Estimates, from a fitted model

The ML-estimated band gap of InGdSr2O5 (Cmc21, no. 36) at room temperature is 2.99 eV.
The ML-estimated band gap of Mn2Fe2S7 at room temperature is 1.19 eV.